Within ML-r2SCAN+SOC, CaReI6 in P-31c is found to have a valence spin splitting of 0.00 meV.

Within ML-r2SCAN+SOC, In4Sr5S4Se7 in Imm2 is found to have a valence spin splitting of 0.00 meV.

Within ML-r2SCAN+SOC, double perovskite barium indium tantalate is found to have a valence spin splitting of 0.00 meV.

TaRb5S4F2 in Amm2 was studied in ML-r2SCAN+SOC, where its valence spin splitting equals 0.14 meV.